Properties predicted by machine learning

Compound, Theory, Remark, Ev(film) - Ev(substrate) [eV]
MgPdF₆(01-12) with a tin monosulfide (100) overlayer, ML-r2SCAN+rVV10 with HSE06 band edges, -, 3.3
C2/c Y2MoO6(010) on C2/c Ta2O5(100), ML-r2SCAN+rVV10 with HSE06 band edges, -, 0.3
"barium stannate (110) with a SnF₃(110) overlayer, coincidence cell 4", ML-r2SCAN+rVV10 with HSE06 band edges, -, 0.4
calcium telluride (100) with a calcium hydride chloride (001) overlayer, ML-r2SCAN+rVV10 with HSE06 band edges, -, -2.7
sodium bifluoride (11-20) with a cubic lanthanum oxide (110) overlayer, ML-r2SCAN+rVV10 with HSE06 band edges, -, 4.0
lanthanum copper oxysulfide (102) with a gallium antimonide (100) overlayer, ML-r2SCAN+rVV10 with HSE06 band edges, -, 1.3
indium phosphide (100) with a potassium bismuth sulfide (10-11) overlayer, ML-r2SCAN+rVV10 with HSE06 band edges, -, -0.9
barium tritelluride (100) with a magnesium chloride (0001) overlayer, ML-r2SCAN+rVV10 with HSE06 band edges, -, -3.5
"sodium lutetium sulfide (10-14) with a cesium fluoride (100) overlayer, coincidence cell 2", ML-r2SCAN+rVV10 with HSE06 band edges, -, -4.1
AgCd₂GaS₄(100) with a magnesium orthogermanate (110) overlayer, ML-r2SCAN+rVV10 with HSE06 band edges, -, -2.0
cobalt aluminate (110) with a gold(I) bromide (001) overlayer, ML-r2SCAN+rVV10 with HSE06 band edges, -, 1.0
cobalt triantimonide (110) with a strontium selenide (100) overlayer, ML-r2SCAN+rVV10 with HSE06 band edges, -, -1.6
silver(III) oxide (110) with a lead selenide (111) overlayer, ML-r2SCAN+rVV10 with HSE06 band edges, -, 1.5
CaMg₂As₂(0001) with a tin dioxide (100) overlayer, ML-r2SCAN+rVV10 with HSE06 band edges, -, -3.2
"cubic zirconia(110) with a barium tungstate (101) overlayer, coincidence cell 2", ML-r2SCAN+rVV10 with HSE06 band edges, -, -1.5
calcium zirconate (010) with a silicon(100) overlayer, ML-r2SCAN+rVV10 with HSE06 band edges, -, 3.7
Cu₂CdSiS₄(010) with a ferroelectric orthorhombic zirconia(110) overlayer, ML-r2SCAN+rVV10 with HSE06 band edges, -, -2.1
"zinc telluride (110) with a SrTiN₂(001) overlayer, coincidence cell 2", ML-r2SCAN+rVV10 with HSE06 band edges, -, 0.7
Pmc21 AlGaN2(010) [wurtzite (10-10)] on Fm-3m Rb2Te(111), ML-r2SCAN+rVV10 with HSE06 band edges, -, -1.0
yttrium nitride (100) with a cesium tellurium chloride (100) overlayer, ML-r2SCAN+rVV10 with HSE06 band edges, -, -2.2
lanthanum oxybromide (001) with a titanium dioxide (112) [I4₁/amd] overlayer, ML-r2SCAN+rVV10 with HSE06 band edges, -, -0.7
F-43m GaAs(110) on Pm-3m KMgF3(100), ML-r2SCAN+rVV10 with HSE06 band edges, -, 4.4
beryllium sulfide (110) with a RbHgF₃(100) overlayer, ML-r2SCAN+rVV10 with HSE06 band edges, -, -0.6
cubic lanthanum oxide (110) with a monoclinic hafnium oxide (10-1) overlayer, ML-r2SCAN+rVV10 with HSE06 band edges, -, 0.0
SrIn₂P₂(10-10) with a KHoS₂(10-14) overlayer, ML-r2SCAN+rVV10 with HSE06 band edges, 4f levels left out, -2.8
gallium fluoride (01-12) with an Ag₂BaSnS₄(001) overlayer, ML-r2SCAN+rVV10 with HSE06 band edges, -, 6.3
copper niobium sulfide (100) with a rubidium hydride (110) overlayer, ML-r2SCAN+rVV10 with HSE06 band edges, -, 0.7
ruthenium diselenide (100) with a niobium iron antimonide (110) overlayer, ML-r2SCAN+rVV10 with HSE06 band edges, -, 0.8
copper aluminum ditelluride (110) with a potassium tantalate (110) overlayer, ML-r2SCAN+rVV10 with HSE06 band edges, -, -3.4
"copper gallium diselenide (101) with a silver zinc tin sulfide (001) overlayer, coincidence cell 2", ML-r2SCAN+rVV10 with HSE06 band edges, -, -0.2
tetragonal barium titanate (100) with a strontium manganite (110) overlayer, ML-r2SCAN+rVV10 with HSE06 band edges, -, -0.1
germanium(110) with a potassium chloride (110) overlayer, ML-r2SCAN+rVV10 with HSE06 band edges, -, -4.4